# Learned estimates of DFT results for real and hypothetical materials (not first-principles results)

1. HgZnBr4 in I-4: ML-r2SCAN+rVV10 effective mass of electrons 0.36 m0
2. NaLiThCd3S6 in I4cm, no. 108: ML-r2SCAN+rVV10 effective mass of electrons 0.36 m0
3. Cd2LaTaO6 in P63cm: ML-r2SCAN meta-GGA effective mass of electrons 0.46 m0
4. Hf6H8CuN10O2 in P21/c, no. 14: ML-r2SCAN+rVV10 effective mass of electrons 3.5 m0
5. K2CuBr4 in P4/mmm, no. 123: ML-r2SCAN+rVV10 effective mass of electrons 9.3 m0
6. Fr2LiEuCl6 in Fm-3m: ML-r2SCAN+rVV10 effective mass of electrons 7.5 m0
7. Sr2TaAlN4 in P21/c: ML-HSE06 with spin-orbit coupling where it matters, over all directions effective mass of electrons 0.76 m0
8. SrAl3SiC3N9 in P-1, no. 2: ML-r2SCAN meta-GGA effective mass of electrons 1.37 m0
9. Cu2BeHfS4 in I-42m: ML-r2SCAN+rVV10 effective mass of electrons 0.90 m0
10. NaTl2Br3 in Immm, no. 71: ML-r2SCAN+rVV10 effective mass of electrons 0.44 m0
11. Na2CeNiF8 in P-1: ML-r2SCAN+U effective mass of electrons 31 m0
12. CeSnO4 in R-3m, no. 166: ML-r2SCAN meta-GGA effective mass of electrons 12.5 m0
13. In2(CN2)3 in R-3c, no. 167: ML-r2SCAN+rVV10 effective mass of electrons 0.78 m0
14. Ba14Ca7Lu2Sn8S32 in P2/m, no. 10: ML-r2SCAN+rVV10 effective mass of electrons 0.56 m0
15. NaSAsO6 in P-31c: ML-r2SCAN meta-GGA effective mass of electrons 0.77 m0
16. KCuGeS3 in P2221, no. 17: ML-r2SCAN meta-GGA effective mass of electrons 0.51 m0